Estimates, from a fitted model

For each compound: ML-estimated linear coefficient of thermal expansion [10⁻⁶/K]; ML-estimated melting point [K]; ML-estimated thermal conductivity λ [W m⁻¹ K⁻¹]; ML-estimated incompressibility [GPa]
Ce0.72Sm0.28O1.75 = 10.9 2606 4.88 164
Ce0.29Nd0.71S1.75 = 13.4 1897 1.15 78
Co2.08Sc0.92SbO6 = 9.0 1955 4.97 183
Bi(BS2)3 = 23.2 807 1.83 20.3
Co0.96Ru0.04 = 12.5 1655 78 188
Pt0.75Ru0.25 = 8.2 1873 58 278
ordered Al0.5Ga0.5BO3 = 6.5 1508 11.5 195
Zn0.81Ge0.19 = 22.3 600 41.7 74